Surrogate-model predictions

Task: estimate the ML-predicted r2SCAN+rVV10 result for IrGe4(0001) [P3_121] covered by Ti2AlC(0001) [P6_3/mmc].
Answer: ideal work of separation 4.24 J/m^2

Q: What does ML-predicted r2SCAN+rVV10 give for Cs2PbCl6(100) [Fm-3m] covered by CdSe(11-20) [P6_3mc]?
A: The ideal work of separation is 0.22 J/m^2.

Task: estimate the ML-predicted r2SCAN+rVV10 result for Cs2Se3(010) [Cmc2_1] covered by Y2C3(100) [I-43d] (remark: this method failed a lab check: work of separation).
Answer: ideal work of separation 1.42 J/m^2

Q: What does ML-predicted r2SCAN+rVV10 give for the Nb(110)/CaMoO4(001) interface (remark: this method failed a lab check: a work of adhesion's change between two substrates)?
A: The ideal work of separation is 2.02 J/m^2.

Q: What does ML-predicted r2SCAN+rVV10 give for LaPb3(110) [Pm-3m] covered by Nb(110) [Im-3m]?
A: The ideal work of separation is 2.2 J/m^2.

Q: What does ML-predicted r2SCAN+rVV10 give for P3121 GeO2(01-11) on Fm-3m PbSe(110)?
A: The ideal work of separation is 1.14 J/m^2.

Task: estimate the ML-predicted r2SCAN+rVV10 result for P63/mmc MoSe2(0001) on R-3m RbLuS2(0001).
Answer: ideal work of separation 0.26 J/m^2

Q: What does ML-predicted r2SCAN+rVV10 give for LuNiSb(100) [F-43m] covered by ScSe(100) [Fm-3m] (remark: this method failed a lab check: work of separation)?
A: The ideal work of separation is 1.25 J/m^2.

Q: What does ML-predicted r2SCAN+rVV10 give for Ta4AlC3(0001) [P6_3/mmc] covered by NbIr3(110) [Pm-3m]?
A: The ideal work of separation is 6.25 J/m^2.

Q: What does ML-predicted r2SCAN+rVV10 give for I41/amd Sn(101) on P21/m TiS3(101) (remark: this method failed a lab check: work of separation)?
A: The ideal work of separation is 0.47 J/m^2.

Task: estimate the ML-predicted r2SCAN+rVV10 result for Ca3GeO(121) [Imma] covered by CaF2(110) [Fm-3m].
Answer: ideal work of separation 1.37 J/m^2

Q: What does ML-predicted r2SCAN+rVV10 give for CsPbF3(110) [Pm-3m] covered by BaTiO3(010) [Amm2]?
A: The ideal work of separation is 0.87 J/m^2.

Task: estimate the ML-predicted r2SCAN+rVV10 result for P63/mmc Tb(10-11) on Cmcm Zr3AlN(010).
Answer: ideal work of separation 2.96 J/m^2

Q: What does ML-predicted r2SCAN+rVV10 give for HfN(100) [Fm-3m] covered by PtSn2(110) [Fm-3m]?
A: The ideal work of separation is 1.84 J/m^2.

Q: What does ML-predicted r2SCAN+rVV10 give for SrMnO3(100) [Pm-3m] covered by ScB2(11-20) [P6/mmm] (remark: this method failed a lab check: work of separation)?
A: The ideal work of separation is 3.75 J/m^2.

Task: estimate the ML-predicted r2SCAN+rVV10 result for Pm-3m TiTc(100) on P63/mmc BN(0001) (remark: this method failed a lab check: work of separation).
Answer: ideal work of separation 1.03 J/m^2

Q: What does ML-predicted r2SCAN+rVV10 give for KMgF3(100) [Pm-3m] covered by Ni3Sn4(001) [C2/m] (remark: this method failed a lab check: work of separation)?
A: The ideal work of separation is 0.4 J/m^2.

Q: What does ML-predicted r2SCAN+rVV10 give for CaF2(111) [Fm-3m] covered by NiSb(10-10) [P6_3/mmc] (remark: this method failed a lab check: work of separation)?
A: The ideal work of separation is 0.22 J/m^2.

Task: estimate the ML-predicted r2SCAN+rVV10 result for CdSe(110) [F-43m] covered by MnIr(112) [P4/mmm] (remark: this method failed a lab check: work of separation).
Answer: ideal work of separation 1.69 J/m^2

Task: estimate the ML-predicted r2SCAN+rVV10 result for NiSi3P4(102) [I-42m] covered by Ti(0001) [P6_3/mmc] (remark: this method failed a lab check: work of separation).
Answer: ideal work of separation 3.7 J/m^2

Task: estimate the ML-predicted r2SCAN+rVV10 result for La2Sn2O7(100) [Fd-3m] covered by NiSb2(010) [Pnnm] (remark: this method failed a lab check: work of separation).
Answer: ideal work of separation 0.76 J/m^2

Q: What does ML-predicted r2SCAN+rVV10 give for Mg2V2O7(010) [P-1] covered by YZn(100) [Pm-3m] (remark: this method failed a lab check: work of separation)?
A: The ideal work of separation is 2.7 J/m^2.

Q: What does ML-predicted r2SCAN+rVV10 give for Rb2TeCl6(100) [Fm-3m] covered by TaSb2(20-1) [C2/m] (remark: this method failed a lab check: work of separation)?
A: The ideal work of separation is 0.21 J/m^2.

Task: estimate the ML-predicted r2SCAN+rVV10 result for Ir3Si(001) [I4/mcm] covered by Mo(111) [Im-3m].
Answer: ideal work of separation 5.24 J/m^2